LiY7Ni7TiF40 in P1
functional: ML-r²SCAN+U
calculated density: 4.11 g cm⁻³

Hf3P2Ga4 in C2/m, no. 12
functional: ML-r2SCAN meta-GGA
calculated density: 9.3 g cm⁻³

EuTa2S6 in Pbcm, no. 57
functional: ML-r2SCAN meta-GGA
calculated density: 5.86 g cm⁻³

Sm8RhPt7Sb16 in I-4m2
functional: ML-r2SCAN meta-GGA
calculated density: 9.9 g cm⁻³